Machine-learning estimates, not calculations

At the ML-estimated HSE level, the P_Ga–As_Ga complex in GaAs (remark: shallow levels aren't counted) shows a (2+/3+) level relative to the valence band maximum of 0.02 eV.
According to ML-HSE, the Fe_i–Zr_Si complex in alpha-quartz SiO2 (remark: shallow levels aren't counted) has a (−/0) level relative to the valence band maximum of 7.4 eV.
At the ML-HSE level, As on Ga's site next to Te on O's site in beta-Ga2O3 (C2/m) (remark: shallow levels aren't counted) shows a (0/2+) level relative to the valence band maximum of 2.86 eV.
At the ML-estimated HSE level, the Cu_i–Ta_Hf complex in m-HfO2 (remark: shallow levels aren't counted) shows a (0/+) level relative to the valence band maximum of 4.68 eV.
According to ML-predicted HSE, the Li_In–As_In complex in ZnGaInO4 (P2/m, #10) (atomically ordered alloy) (remark: shallow levels aren't counted) has a (0/+) level relative to the valence band maximum of 0.55 eV.
According to surrogate HSE, the Y_B–Ti_B complex in h-BN (remark: shallow levels aren't counted) has a (0/+) level relative to the valence band maximum of 2.95 eV.
According to surrogate HSE, Pt on Si's site next to Te on C's site in 4H-SiC (P63mc) (remark: shallow levels aren't counted) has a (2−/−) level relative to the valence band maximum of 2.92 eV.
At the ML-predicted HSE level, the Ti_Zr–Fe_Zr complex in ordered Hf0.5Zr0.5O2 (Pc, #7) (atomically ordered alloy) (remark: shallow levels aren't counted) shows a (−/0) level relative to the valence band maximum of 1.19 eV.